Machine-learning estimates, not calculations

* polar orthorhombic HfO2, Se on O's site next to interstitial Fe: ML-predicted HSE06 (remark: shallow levels aren't counted) +3/+2 level, VBM-referenced 1.81 eV
* silicon, empty Si lattice site as a nearest neighbour of the Co interstitial: ML-estimated HSE06 binding energy for all-neutral constituents 2.11 eV
* GeO2 in P42/mnm, diffusing Mo interstitials with charge 0, rutile: estimated r2SCAN migration barrier 1.54 eV
* cubic GaAs, Cu_Ga-Mg_Ga complex: ML-HSE06 neutral complex dissociation energy 0.16 eV
* θ-Al2O3, Al-site Mn with an adjacent Al vacancy carrying total charge -3: surrogate HSE06 migration enthalpy 2.64 eV
* monoclinic ZrO2 in P21/c, nearest-neighbor pair of a Mn atom at an interstitial site and interstitial Mn: surrogate HSE06 E_B (neutral) 0.54 eV
* anatase TiO2, substitutional nitrogen on the oxygen sublattice beside a B_Ti substitution: ML-estimated HSE06 complex binding energy with E_F at the host's own trapped hole's level 2.22 eV
* Cu2O, Pt_int with charge +1, cuprite: estimated r2SCAN migration enthalpy 0.74 eV